Surrogate-model predictions

Formula, Theory, Remark, Result
hexagonal close-packed Os(0001) on top of CsCl-type YAg(100), estimated r2SCAN+rVV10, -, work of interfacial separation 3.9 J/m^2
P-3m1 BaMg2Sb2(0001) on P63mc CdSe(10-10), estimated r2SCAN+rVV10, -, work of interfacial separation 0.7 J/m^2
orthorhombic Ir2Si(001) on top of tetragonal NbPd3(001), estimated r2SCAN+rVV10, -, work of interfacial separation 4.6 J/m^2
P63/mmc Mg(10-11) on P4/mbm Hf3Si2(110), estimated r2SCAN+rVV10, -, work of interfacial separation 2.6 J/m^2
tetragonal CuAl2(110) on top of orthorhombic Ca3VN3(010), estimated r2SCAN+rVV10, this method failed a lab check: work of separation, work of interfacial separation 1.6 J/m^2
Pm-3n Nb3Sn(111) on I4/mcm RbN3(100), estimated r2SCAN+rVV10, this method failed a lab check: work of separation, work of interfacial separation 1.1 J/m^2
I4/mmm Bi2O2Se(112) on P-3m1 Nd2O3(01-11), estimated r2SCAN+rVV10, -, work of interfacial separation 1 J/m^2
Pnma Ru4Si3(001) on Fd-3m ZrMo2(100), estimated r2SCAN+rVV10, -, work of interfacial separation 4.9 J/m^2
face-centered cubic Pt(100) on top of monoclinic Nb2O5(100), estimated r2SCAN+rVV10, this method failed a lab check: work of separation, work of interfacial separation 1.3 J/m^2
cubic YPt3(100) on top of face-centered cubic Ni(111), estimated r2SCAN+rVV10, -, work of interfacial separation 4 J/m^2
Fm-3m ZrN(100) on Pnma YCuS2(100), estimated r2SCAN+rVV10, this method failed a lab check: work of separation, work of interfacial separation 1 J/m^2
K(110)–B-ended AlB2(0001) interface, estimated r2SCAN+rVV10, "this method has passed no lab check, and failed one on pairs that react", work of separation (WoS) 1.5 J/m^2
tetragonal CaO2(001) on top of cubic CdS(110), estimated r2SCAN+rVV10, -, work of interfacial separation 0.4 J/m^2
face-centered cubic Au(110) on top of chalcopyrite CaGeN2(110), estimated r2SCAN+rVV10, this method failed a lab check: work of separation, work of interfacial separation 1.4 J/m^2
cubic YZn(110) on top of cubic CsBr(100), estimated r2SCAN+rVV10, this method failed a lab check: work of separation, work of interfacial separation 0.5 J/m^2
B2 ThTe(110) on top of rutile-type RuO2(100), estimated r2SCAN+rVV10, -, work of interfacial separation 4.8 J/m^2
hexagonal C(0001) on top of cubic TiRu(111), estimated r2SCAN+rVV10, -, work of interfacial separation 1.5 J/m^2
tetragonal Zr5Te4(110) on top of orthorhombic antiperovskite Ba3GeO(010), estimated r2SCAN+rVV10, this method failed a lab check: work of separation, work of interfacial separation 1.1 J/m^2
tetragonal Ta3B2(100) on top of hexagonal Nb3Se4(10-10), estimated r2SCAN+rVV10, -, work of interfacial separation 2.1 J/m^2
tetragonal Hf3Si2(110) on top of cubic SrTl(110), estimated r2SCAN+rVV10, -, work of interfacial separation 2.3 J/m^2
tetragonal YB4(100) on top of α-Ta(111), estimated r2SCAN+rVV10, -, work of interfacial separation 3.3 J/m^2
orthorhombic HfSi(210) on top of trigonal SiO2(10-10), estimated r2SCAN+rVV10, this method failed a lab check: work of separation, work of interfacial separation 2.4 J/m^2
P4/mmm CoPt(001) on P-6m2 LiPd(10-11), estimated r2SCAN+rVV10, -, work of interfacial separation 3.4 J/m^2
Pm-3m RuAl(110) on P-421m BaS3(100), estimated r2SCAN+rVV10, this method failed a lab check: work of separation, work of interfacial separation 2.3 J/m^2